Machine-learning estimates, not calculations

P4/mmm NbRu(111)/P6/mmm Li3N(11-20) by ML-estimated r²SCAN+rVV10 (remark: this method failed a lab check: work of separation) => work of separation 3.14 J m⁻²
Pnma FeB(001)/P-3m1 SrZn2P2(10-11) by ML-estimated r²SCAN+rVV10 (remark: this method failed a lab check: work of separation) => work of separation 1.18 J m⁻²
Cu(001)–Mo-terminated Mo2B(001) interface by ML-estimated r²SCAN+rVV10 (remark: this method has passed no lab check, and failed one on pairs that react) => work of separation 3.95 J m⁻²
Pm-3n V3Sb(110)/Fddd TiSi2(010) by ML-estimated r²SCAN+rVV10 => work of separation 5.13 J m⁻²